Neural-network predictions (not calculations):

ML-r2SCAN meta-GGA predicts that Ag4GaAl4Sc3Sb20 in C2/c, #15 has a B0 of 53 GPa.